Estimates for ideal, clean interfaces

Compound & Method & Remark & Work of separation W$_{sep}$ [J/m^2] \\
\hline
Pd$_{2}$Si(0001) (P-62m)/PrCd(111) (Pm-3m) & ML-estimated r2SCAN+rVV10 & - & 2.75 \\
SrPd$_{5}$(11-21) (P6/mmm)/ThCl$_{4}$(101) (I4$_{1}$/amd) & ML-estimated r2SCAN+rVV10 & this method failed a lab check: work of separation & 0.74 \\
AgTaF$_{6}$(110) (P4$_{2}$/mcm)/ScVO$_{4}$(101) (I4$_{1}$/amd) & ML-estimated r2SCAN+rVV10 & - & 0.55 \\
RuAl(110) on LaOCl(001) (matlockite structure) & ML-estimated r2SCAN+rVV10 & this method failed a lab check: a work of adhesion's change between two substrates & 0.59 \\
ZrN(100) (Fm-3m)/PbSe(100) (Fm-3m) & ML-estimated r2SCAN+rVV10 & this method failed a lab check: work of separation & 1.01 \\
I4/mmm MoSi2(110) on Pm-3n Nb3Te(100) & ML-estimated r2SCAN+rVV10 & - & 3.47 \\
FePd(101) (P4/mmm)/NiGe(101) (Pnma) & ML-estimated r2SCAN+rVV10 & - & 3.1 \\
Ga(010) on RuO2(100) (rutile structure) & ML-estimated r2SCAN+rVV10 & this method has passed no lab check, and failed one on pairs that react & 2.55 \\
Pnma CaTiO3(010) on I41/a CaWO4(001) & ML-estimated r2SCAN+rVV10 & - & 1.45 \\
BaCO$_{3}$(100) (Pnma)/PbI$_{2}$(0001) (P6$_{3}$mc) & ML-estimated r2SCAN+rVV10 & - & 0.23 \\
I4/m Ta4N5(001) on P63mc CdS(11-20) & ML-estimated r2SCAN+rVV10 & this method failed a lab check: work of separation & 1.21 \\
KHgF$_{3}$(110) (Pm-3m)/CuGaSe$_{2}$(110) (I-42d) & ML-estimated r2SCAN+rVV10 & - & 1.07 \\
LaMg$_{3}$(100) (Fm-3m)/In(110) (I4/mmm) & ML-estimated r2SCAN+rVV10 & - & 1.76 \\
NbP(001) (I4$_{1}$md)/NdMg$_{2}$(100) (Fd-3m) & ML-estimated r2SCAN+rVV10 & - & 2.9 \\
Cu$_{3}$Au(100) (Pm-3m)/AuZn(111) (Pm-3m) & ML-estimated r2SCAN+rVV10 & - & 2.96 \\
Pm-3m Ni3Ge(110) on P63/mmc Cr2AlC(0001) & ML-estimated r2SCAN+rVV10 & - & 5.21 \\
Nb$_{2}$O$_{5}$(001) (C2/c)/RbSmO$_{2}$(0001) (R-3m) & ML-estimated r2SCAN+rVV10 & - & 0.5 \\
Fddd TiSi2(001) on Pm-3m CsBr(110) & ML-estimated r2SCAN+rVV10 & this method failed a lab check: work of separation & 0.54 \\
Co(111) (Fm-3m)/PtIn$_{2}$(110) (Fm-3m) & ML-estimated r2SCAN+rVV10 & - & 2.7 \\
Fd-3m YRh2(100) on Fd-3m Bi2Ir2O7(100) & ML-estimated r2SCAN+rVV10 & - & 4.34 \\
Te$_{2}$SO$_{7}$(010) (Pmn2$_{1}$)/CaMg$_{2}$Sb$_{2}$(10-11) (P-3m1) & ML-estimated r2SCAN+rVV10 & - & 0.35 \\
GaSb(100) (F-43m)/SiSe$_{2}$(010) (Ibam) & ML-estimated r2SCAN+rVV10 & - & 0.4 \\
W$_{2}$C(111) (Pbcn)/Na$_{2}$PtO$_{2}$(001) (Immm) & ML-estimated r2SCAN+rVV10 & this method failed a lab check: work of separation & 1.35 \\
Pm-3m PaIr3(100) on Fm-3m RbCl(100) & ML-estimated r2SCAN+rVV10 & this method failed a lab check: work of separation & 0.48 \\